Predictions of a model fitted to DFT for materials that may not exist (not calculations)

[ML-r²SCAN] melt-quenched amorphous Ca0.49Zr0.27Pd0.16Ti0.08 (remark: a learned potential made the glass; the modulus is about 15% above a fully relaxed glass's): Young's modulus = 29.2 GPa
[ML-r²SCAN] amorphous Mo52B34Si14 (remark: a learned potential made the glass; the modulus is about 15% above a fully relaxed glass's): Young's modulus = 251 GPa
[ML-r²SCAN+rVV10] amorphous As35Ge65 (remark: a learned potential made the glass): Young's modulus = 59 GPa
[ML-r²SCAN+rVV10] glassy Ge0.27Si0.46Te0.2S0.07 (remark: a learned potential made the glass): Young's modulus = 61 GPa
[ML-r²SCAN+rVV10] glassy silicon zinc aluminum oxynitride (Zn/(Si+Zn+Al) = 0.19, Al/(Si+Zn+Al) = 0.06, N/(N+O) = 0.5) (remark: a learned potential made the glass): Young's modulus = 148 GPa
[ML-r²SCAN+rVV10] glassy Si0.38Ge0.28Al0.25B0.09O1.83 (remark: a learned potential made the glass): Young's modulus = 62 GPa
[ML-r²SCAN+rVV10] glassy lanthanum hafnium oxynitride (Hf/(La+Hf) = 0.4, N/(N+O) = 0.33) (remark: a learned potential made the glass): Young's modulus = 94 GPa
[ML-r²SCAN+rVV10] glassy Ti0.67Hf0.21La0.12O1.94 (remark: a learned potential made the glass): Young's modulus = 122 GPa
[ML-r²SCAN+rVV10] amorphous B66Nb27Si7 oxide (remark: a learned potential made the glass): Young's modulus = 43.3 GPa
[ML-r²SCAN] amorphous Fe43B34W23 (remark: a learned potential made the glass; the modulus is about 15% above a fully relaxed glass's): Young's modulus = 229 GPa
[ML-r²SCAN] melt-quenched amorphous Fe0.33Ti0.3Ta0.04B0.33 (remark: a learned potential made the glass; the modulus is about 15% above a fully relaxed glass's): Young's modulus = 194 GPa
[ML-r²SCAN+rVV10] amorphous Mo61Ca19Zr12Pd8 oxynitride with 28% N (remark: a learned potential made the glass): Young's modulus = 87 GPa